Estimates, from a fitted model

Columns: ML-estimated ΔH_f [eV/atom]; ML-estimated atomic volume [Å³/atom]; ML-estimated volume modulus [GPa]
Co3Te2, -0.14 17.31 62
VCu, 0.05 12.77 154
Hf4Ge3, -0.79 18.56 143
Mo5W2C7, -0.23 10.30 371
OsMg2Cl8, -1.39 23.7 17.0
CdZrNdH3O6, -2.36 11.21 95
Zn2Si3O8, -2.74 9.83 173
Fe0.748Y2.244O4, -3.38 13.38 147
Nd2SrO4, -3.53 15.91 108
Nd2NI3 (No. 12), -1.73 32.9 27.9
NdNaRb2Cl6, -2.43 30.8 19.6
CaKO4, -1.63 15.19 42.5
Ga2In3N5, -0.32 13.68 151
AlNaH2GeO5, -2.14 11.12 56
Sn5Se2I6, -0.46 34.9 20.3
BiCl, -0.64 30.7 20.1
SiS0.02Se1.98, -0.60 28.4 14.7
W2Dy2O7, -2.91 12.37 175
MgGa2Cu, -0.19 16.22 76
Y5P3, -1.45 24.0 82
CrP2O6, -2.42 12.31 53
H2TeO3, -1.02 11.44 28.2
Nb10Co3, -0.08 16.32 201
CeNaRb2Cl6, -2.44 31.6 20.4
CeKCs2Cl6, -2.48 36.3 18.2
LiNO2, -1.00 11.09 25.7
WMgS3, -1.08 18.31 72
TiAg4Se4, -0.47 23.6 40.4
Li2SeS4 (P21/c), -0.64 20.7 21.1
CoZrO3 (No. 148), -2.74 11.33 169
Y6Gd2SeO11, -3.83 15.34 134
Eu2Pt2O7, -2.00 12.34 197